ML estimates for real and hypothetical materials:

* (0001) hexagonal Mo2N3 surface (space group P6_3/mmc, hexagonal): ML-r²SCAN adsorption energy of S by r2SCAN -0.54 eV
* (001) monoclinic Zr2SiAsSe2 surface (space group P2_1/m, monoclinic): an ML model of the study of adsorption in HSE06 (starting from r2SCAN's structures) adsorption energy of F by HSE06 0.09 eV
* (10-14) rhombohedral SrCu2Ag surface (space group R3m, rhombohedral): ML-RPBE adsorption energy of COOH by RPBE -1.14 eV
* (100) orthorhombic Y3Pt4Si4 surface (space group Immm, orthorhombic): an ML model of the study of adsorption in HSE06 (starting from r2SCAN's structures) adsorption energy of CO by HSE06 -1.41 eV
* Pd5AgSn3La (space group C2/m), (001) surface: ML-r²SCAN adsorption energy of F by r2SCAN -1.60 eV
* (110) cubic Rh2InAl surface (space group Fm-3m, cubic): an ML model of the study of adsorption in HSE06 (starting from r2SCAN's structures) adsorption energy of H by HSE06 -0.54 eV
* (51-1) monoclinic Ba4RhS surface (space group C2/m, monoclinic): an ML model of the study of adsorption in HSE06 (starting from r2SCAN's structures) adsorption energy of Cl by HSE06 -2.74 eV
* (100) tetragonal CaIr4Si4 surface (space group P4_2/n, tetragonal): an ML model of the study of adsorption in HSE06 (starting from r2SCAN's structures) adsorption energy of H by HSE06 -0.50 eV
* (11-20) rhombohedral Pt7RuN16 surface (space group R-3, rhombohedral): ML-r²SCAN adsorption energy of H by r2SCAN -0.71 eV
* (201) orthorhombic Y4CSe3 surface (space group Cmmm, orthorhombic): ML-RPBE adsorption energy of N by RPBE -1.19 eV
* (001) monoclinic Ra2Be2ZrO6 surface (space group C2/m, monoclinic): ML-RPBE adsorption energy of O by RPBE 2.62 eV
* (100) cubic NdCoSi surface (space group P2_13, cubic): ML-r²SCAN adsorption energy of H by r2SCAN -0.91 eV
* (10-10) hexagonal Ta4GeAs3 surface (space group P6_3/mmc, hexagonal): ML-RPBE adsorption energy of N by RPBE -1.06 eV
* (111) monoclinic Sc6Ge2CSe3 surface (space group C2/m, monoclinic): ML-RPBE adsorption energy of H by RPBE -0.42 eV
* (10-10) hexagonal LaCo5 surface (space group P6/mmm, hexagonal): ML-RPBE adsorption energy of H by RPBE -0.61 eV
* (20-1) monoclinic MnTi3F8 surface (space group C2/m, monoclinic): ML-r²SCAN adsorption energy of OOH by r2SCAN 2.68 eV
* Zr5B3 (space group P-6m2), (21-30) surface: ML-RPBE adsorption energy of CH3 by RPBE -0.30 eV
* (0001) trigonal Mn3Si2S6 surface (space group P-31c, trigonal): an ML model of the study of adsorption in HSE06+D4 (starting from r2SCAN's structures) adsorption energy of CO by HSE06+D4 -0.51 eV
* Y2ZnAs2Se (space group P63mc), (21-30) surface: an ML model of the study of adsorption in HSE06 (starting from r2SCAN's structures) adsorption energy of H by HSE06 0.47 eV
* TbFe2Ga4 (space group I4/mmm), (101) surface: ML-RPBE adsorption energy of N by RPBE -0.26 eV
* (10-11) trigonal MnAu11Sn6Y12Te6 surface (space group P-3, trigonal): ML-RPBE adsorption energy of HCOO by RPBE -2.61 eV
* (20-21) hexagonal CrNb4S8 surface (space group P6_3/mmc, hexagonal): ML-RPBE adsorption energy of O by RPBE -0.76 eV
* (01-15) rhombohedral Mo3N2 surface (space group R-3m, rhombohedral): an ML model of the study of adsorption in HSE06 (starting from r2SCAN's structures) adsorption energy of H by HSE06 -1.08 eV
* (10-12) hexagonal BaMnCu10Sn4Pt2 surface (space group P-6m2, hexagonal): ML-BEEF-vdW, on RPBE's structures adsorption energy of O by BEEF-vdW -0.33 eV
* (001) monoclinic Pd3InSb2 surface (space group P2_1/m, monoclinic): ML-RPBE adsorption energy of C by RPBE 4.22 eV
* (101) tetragonal CaAg9Al2 surface (space group I4_1/amd, tetragonal): ML-RPBE adsorption energy of H by RPBE -0.08 eV
* (101) orthorhombic Cu2SnTeSb2 surface (space group Imm2, orthorhombic): ML-RPBE adsorption energy of CO by RPBE -0.43 eV
* LaPt2Al4 (space group Pnma), (011) surface: ML-r²SCAN adsorption energy of CO by r2SCAN -1.30 eV
* (10-14) rhombohedral HfZrN2 surface (space group R-3m, rhombohedral): an ML model of the study of adsorption in HSE06 (starting from r2SCAN's structures) adsorption energy of OH by HSE06 -1.61 eV
* (221) orthorhombic Ni5Mg3 surface (space group Cmmm, orthorhombic): an ML model of the study of adsorption in HSE06+D4 (starting from r2SCAN's structures) adsorption energy of H by HSE06+D4 -1.09 eV
* (010) monoclinic TlGaO2(OH)2 surface (space group Cm, monoclinic): ML-r²SCAN adsorption energy of H2O by r2SCAN -1.12 eV
* Mo3Se4 (space group P63/m), (10-10) surface: an ML model of the study of adsorption in HSE06 (starting from r2SCAN's structures) adsorption energy of Cl by HSE06 -0.97 eV